Surrogate-model predictions

wurtzite GaN, interstitial carbon neighboring a nitrogen vacancy defect | ML-predicted HSE06 | pair binding energy for Vac_N• + C_i• ⇌ (Vac_N-C_i)•• (positive if bound) 1.23 eV
4H-SiC (P6_3mc), selenium at the carbon position neighboring platinum at the silicon position | surrogate HSE06 | pair binding energy for neutral defects (positive if bound) 3.84 eV
monoclinic HfO2 (P2_1/c), interstitial iron neighboring nitrogen at the oxygen position | ML-estimated HSE06 | pair binding energy for N_O′ + Fe_i•• ⇌ (N_O-Fe_i)• (positive if bound) 1.41 eV